Surrogate-model predictions

According to ML-estimated HSE06, the Ag_Hf-F_O pair in monoclinic HfO2 (remark: shallow levels aren't counted) has a location of ε(-1/-2) above the valence band edge of 1.79 eV.
At the ML-predicted HSE06 level, Ag occupying one Ga site as a nearest neighbour of a single K atom replacing Ga in β-Ga2O3 in C2/m (remark: shallow levels aren't counted) shows a E(0/-1) − E_VBM of 1.69 eV.
At the ML-estimated HSE06 level, Si substituting for O as a nearest neighbour of the S-on-O substitution in monoclinic ZrO2 (remark: shallow levels aren't counted) shows a ε(+6/+4) above the valence band maximum of 2.42 eV.
According to ML-estimated HSE06, a single Fe atom replacing Al in the first coordination shell of F substituting for O in α-Al2O3 (remark: shallow levels aren't counted) has a ε(+1/0) above the valence band maximum of 3.53 eV.
At the ML-predicted HSE06 level, As on Zr's site next to Ta on Hf's site in HfZrO4 in Pc (an ordered alloy) (remark: shallow levels aren't counted) shows a thermodynamic charge transition level (-2/-3) from the valence band of 4.96 eV.